{"compound": "NaSnSc5O9", "space_group": "P21/c", "method": "ML-DFT-r2SCAN", "hydrostatic bulk modulus [GPa]": 116}
{"compound": "Ta6NbW3", "space_group": "P4/mmm", "method": "ML-DFT-r2SCAN", "hydrostatic bulk modulus [GPa]": 228}
{"compound": "CaGa2Si2O8", "space_group": "#166", "method": "ML-DFT-r2SCAN", "hydrostatic bulk modulus [GPa]": 102}
{"compound": "Ba2Co2O5", "space_group": "#13", "method": "ML-r2SCAN+U", "hydrostatic bulk modulus [GPa]": 84}